Machine-learning estimates for materials that may not exist:

## Re(0001) on KCl(001) (rock salt structure)
ML-r2SCAN+rVV10 with HSE06 band edges results
n-type Schottky barrier: 2.78 eV